Surrogate-model predictions

At the ML-predicted DFT-HSE06 level, the complex formed by molybdenum at the hafnium position and hydrogen in an interstitial position in m-HfO$_2$ (remark: shallow levels aren't counted) shows an ε(0/+) − E$_v$ of 3.89 eV.
At the estimated DFT-HSE06 level, the complex formed by silver at the zirconium position and aluminum at the zirconium position in monoclinic ZrO$_2$ shows an association energy (positive means attraction) for $\mathrm{Ag_{Zr}}$[0] + $\mathrm{Al_{Zr}}$[0] -> ($\mathrm{Ag_{Zr}}$-$\mathrm{Al_{Zr}}$)[0] of 1.33 eV.
At the ML-predicted DFT-HSE06 level, the complex formed by calcium at the indium position and a vacant indium site in bixbyite In$_2$O$_3$ (Ia$\bar{3}$) shows an association energy (positive means attraction) for $\mathrm{Ca_{In}}$[0] + $\mathrm{Va_{In}}$[+] -> ($\mathrm{Ca_{In}}$-$\mathrm{Va_{In}}$)[+] of 1.57 eV.
According to ML-estimated DFT-HSE06, the complex formed by oxygen at the carbon position and nitrogen in an interstitial position in 3C-SiC has an association energy (positive means attraction) for Fermi energy at the valence band edge of -0.17 eV.
According to ML-predicted DFT-HSE06, the complex formed by boron at the aluminum position and sodium at the aluminum position in wurtzite AlN (P6$_3$mc) has an association energy (positive means attraction) for $\mathrm{B_{Al}}$[+] + $\mathrm{Na_{Al}}$[+] -> ($\mathrm{B_{Al}}$-$\mathrm{Na_{Al}}$)[2+] of 0.64 eV.
According to estimated DFT-HSE06, Fe on Al's site next to In on Al's site in θ-Al2O3 (C2/m) (remark: shallow levels aren't counted) has an ε(2−/−) − E$_v$ of 6.45 eV.
According to surrogate DFT-HSE06, the complex formed by a vacant oxygen site and carbon in an interstitial position in B1 MgO has an association energy (positive means attraction) for $\mathrm{Va_{O}}$[0] + $\mathrm{C_{i}}$[−] -> ($\mathrm{Va_{O}}$-$\mathrm{C_{i}}$)[−] of 2.01 eV.
According to ML-DFT-HSE06, the complex formed by tungsten at the gallium position and beryllium in an interstitial position in hexagonal GaN (remark: shallow levels aren't counted) has an ε(+/2+) − E$_v$ of 2.61 eV.
At the ML-DFT-HSE06 level, C on O's site next to interstitial Li in HfZrO4 (Pc) (an ordered alloy) shows an association energy (positive means attraction) for $\mathrm{C_{O}}$[0] + $\mathrm{Li_{i}}$[+] -> ($\mathrm{C_{O}}$-$\mathrm{Li_{i}}$)[+] of 0.44 eV.
According to ML-estimated DFT-HSE06, Cl on Sb's site next to Si on Sb's site in zinc-blende GaSb (F-43m) has an association energy (positive means attraction) for $\mathrm{Cl_{Sb}}$[2+] + $\mathrm{Si_{Sb}}$[−] -> ($\mathrm{Cl_{Sb}}$-$\mathrm{Si_{Sb}}$)[+] of 0.41 eV.
At the surrogate DFT-r2SCAN level, $\mathrm{Si_{i}}$ diffusion in zinc-blende ZnS (F$\bar{4}$3m) (q=+2) shows a migration barrier of 0.9 eV.
According to ML-DFT-HSE06, the complex formed by a vacant germanium site and sodium in an interstitial position in rutile GeO$_2$ (remark: shallow levels aren't counted) has an ε(0/+) − E$_v$ of 1.07 eV.